Source of all values: a machine-learned model estimating the named method's output, not calculations or measurements. Some random noise has been added.

The interstitial trapping energy for the complex formed when a single H interstitial joins a cluster of two C substituted next to a vacancy in diamond cubic Si (remark: all defects neutral), according to surrogate HSE06, is 3.0 eV.
Turning to the defect in diamond cubic Si (Fd-3m, cubic) made by adding an interstitial Na atom to the N2V complex, the surrogate HSE06 neutral-interstitial binding energy amounts to about 3.5 eV.
Surrogate HSE06 interstitial trapping energy (energy before capture minus energy after, neutral charge states throughout) for one Cr atom in an interstitial position added to a cluster of three S substituted next to a vacancy in α-germanium: 2.1 eV.
As for a monovacancy with three N substituted in its first shell in diamond-cubic germanium after capturing Zr at an interstitial site, the interstitial detachment energy (cost of moving the added interstitial far from the cluster, all species neutral) with surrogate HSE06 comes out at about 4.3 eV.
For a system consisting of Cd on Si's site next to interstitial Zn in diamond cubic Si (Fd-3m), the surrogate HSE06 binding energy (positive if they attract) (between neutral defects) is 2.1 eV.
The binding energy of the complex (> 0 is attractive) for neutral defects that surrogate HSE06 assigns to the (Au_i + S_i) complex in zinc-blende SiGe (ordered mixed crystal) is about 1.0 eV.
With the surrogate HSE06 functional, the complex binding energy for neutral pair from neutral constituents (isolated defects minus complex) for the oxygen–silver complex (O(i)–Ag(i)) in diamond-cubic germanium works out to 0.6 eV.
The binding energy (positive if they attract) (between neutral defects) for a pair made of a substitutional gallium impurity at the silicon site and a substitutional scandium impurity at the silicon site (GaSi–ScSi) in zinc blende Si₀.₅Ge₀.₅ (alloy with ordered site occupancy), according to surrogate HSE06, is 0.37 eV.
In the case of the silver-lithium pair (Ag_i–Li_i) in zincblende SiGe (F-43m, atomically ordered alloy), the E_bind for neutral defects (energy cost of separating the pair) from surrogate HSE06 is 0.5 eV.
With surrogate HSE06, the association energy (> 0 is attractive) for neutral defects for Cl on Ge's site next to interstitial Pd in diamond-cubic Ge (Fd-3m) is 1.54 eV.
